P4/nmm ThOSe(001) with a P4/mmm TiAl(110) overlayer, fit 2
functional: ML-r2SCAN+rVV10 with HSE06 band edges
remark: this method failed a lab check
n-type SBH: -0.34 eV

Pm-3m NbRh3(110) on P42/nmc HfO2(001)
functional: ML-r2SCAN+rVV10 with HSE06 band edges
remark: this method failed a lab check
n-type SBH: 1.95 eV

F-43m NiMnSb(100) on P-4m2 AlInP2(001) [zincblende (100)]
functional: ML-r2SCAN+rVV10 with HSE06 band edges
remark: this method failed a lab check
n-type SBH: 1.16 eV

P-3m1 ZrTe2(0001) on R-3m Sr3P2O8(01-12), fit 2
functional: ML-r2SCAN+rVV10 with HSE06 band edges
remark: this method failed a lab check
n-type SBH: 5.00 eV

F-43m InSb(111)A with a Pm-3m PrCd(110) overlayer
functional: ML-r2SCAN+rVV10 with HSE06 band edges
remark: this method failed a lab check; 4f levels left out
n-type SBH: -0.12 eV

I4/mmm BaO2(001) with a Pm-3m YPd3(110) overlayer
functional: ML-r2SCAN+rVV10 with HSE06 band edges
remark: this method failed a lab check
n-type SBH: 1.68 eV

Pm-3m Fe4N(100) on Fm-3m PbS(100)
functional: ML-r2SCAN+rVV10 with HSE06 band edges
remark: this method failed a lab check
n-type SBH: -0.10 eV

Fm-3m BaF2(111) with a P6_3/mmc Tc(10-11) overlayer
functional: ML-r2SCAN+rVV10 with HSE06 band edges
remark: this method failed a lab check
n-type SBH: 2.80 eV

Pnma Ni3B(001) on Fm-3m Li2S(111)
functional: ML-r2SCAN+rVV10 with HSE06 band edges
remark: this method failed a lab check
n-type SBH: 1.54 eV

Im-3m Fe(100) on C2/m AlNbO4(001)
functional: ML-r2SCAN+rVV10 with HSE06 band edges
remark: this method failed a lab check
n-type SBH: 0.65 eV

Pm-3n V3Sn(100) on R-3c LaAlO3(11-20)
functional: ML-r2SCAN+rVV10 with HSE06 band edges
remark: this method failed a lab check
n-type SBH: 0.98 eV

P6_222 CrSi2(10-10) with a P-3m1 ZrTe2(0001) overlayer
functional: ML-r2SCAN+rVV10 with HSE06 band edges
remark: this method failed a lab check
n-type SBH: 1.13 eV

P4/nmm CaHfN2(001) with a P4/mmm TiAl(001) overlayer, fit 2
functional: ML-r2SCAN+rVV10 with HSE06 band edges
remark: this method failed a lab check
n-type SBH: 0.03 eV

Pnma NdRhO3(100) with a Pm-3m YZn(110) overlayer
functional: ML-r2SCAN+rVV10 with HSE06 band edges
remark: this method failed a lab check; 4f levels left out
n-type SBH: 0.75 eV

Fm-3m CaS(100) with a Pm-3m LaSn3(100) overlayer
functional: ML-r2SCAN+rVV10 with HSE06 band edges
remark: this method failed a lab check
n-type SBH: 0.66 eV

Fm-3m ScSb(100) on P-3m1 BaMg2Sb2(0001)
functional: ML-r2SCAN+rVV10 with HSE06 band edges
remark: this method failed a lab check
n-type SBH: 0.73 eV

Fm-3m NiSi2(111) on Cmc21 BaMgF4(010)
functional: ML-r2SCAN+rVV10 with HSE06 band edges
remark: this method failed a lab check
n-type SBH: 2.58 eV

Pnma CaMnO3(100) with a R-3m SrSn2As2(0001) overlayer
functional: ML-r2SCAN+rVV10 with HSE06 band edges
remark: this method failed a lab check
n-type SBH: 0.03 eV

P4_2/nmc HfO2(100) with a P6/mmm YCu5(10-10) overlayer
functional: ML-r2SCAN+rVV10 with HSE06 band edges
remark: this method failed a lab check
n-type SBH: 1.58 eV

P21/m HfTe3(001) on R-3m TlSbTe2(01-12)
functional: ML-r2SCAN+rVV10 with HSE06 band edges
remark: this method failed a lab check
n-type SBH: 0.28 eV

P2_1 Te2O5(001) with a P-3m1 ZrTe2(0001) overlayer
functional: ML-r2SCAN+rVV10 with HSE06 band edges
remark: this method failed a lab check
n-type SBH: 0.44 eV

C2/c YNbO4(010) with a Fm-3m TiN(100) overlayer
functional: ML-r2SCAN+rVV10 with HSE06 band edges
remark: this method failed a lab check
n-type SBH: 0.35 eV

Ima2 Ca2Al2O5(010) with a Fm-3m Pt(111) overlayer
functional: ML-r2SCAN+rVV10 with HSE06 band edges
remark: this method failed a lab check
n-type SBH: 2.88 eV

Cmcm ZrSi(010) on P42/mnm MgF2(100)
functional: ML-r2SCAN+rVV10 with HSE06 band edges
remark: this method failed a lab check
n-type SBH: 2.47 eV

Pnma BaI2(100) with a Pm-3n V3Sn(100) overlayer
functional: ML-r2SCAN+rVV10 with HSE06 band edges
remark: this method failed a lab check
n-type SBH: 1.10 eV

Fd-3m HfW2(110) on P6322 BaAl2O4(0001)
functional: ML-r2SCAN+rVV10 with HSE06 band edges
remark: this method failed a lab check
n-type SBH: 1.11 eV

C2/m In2Ge2O7(010) with a P6_3/mmc AuSn(10-11) overlayer
functional: ML-r2SCAN+rVV10 with HSE06 band edges
remark: this method failed a lab check
n-type SBH: 0.52 eV

I4_1/a BaMoO4(001) with a P-3m1 Ag2F(01-11) overlayer
functional: ML-r2SCAN+rVV10 with HSE06 band edges
remark: this method failed a lab check
n-type SBH: 1.77 eV

Fd-3m C(110) with a P4/mmm MnPd(101) overlayer
functional: ML-r2SCAN+rVV10 with HSE06 band edges
remark: this method failed a lab check
n-type SBH: 4.30 eV

P3_121 GeO2(10-10) with a P-62m Pd2Si(0001) overlayer
functional: ML-r2SCAN+rVV10 with HSE06 band edges
remark: this method failed a lab check
n-type SBH: 1.69 eV

Fd-3m La2Hf2O7(110) with an Im-3m Nb(110) overlayer
functional: ML-r2SCAN+rVV10 with HSE06 band edges
remark: this method failed a lab check
n-type SBH: 1.83 eV

P4_2/mnm NiF2(101) with a Fm-3m TaN(100) overlayer
functional: ML-r2SCAN+rVV10 with HSE06 band edges
remark: this method failed a lab check
n-type SBH: 2.27 eV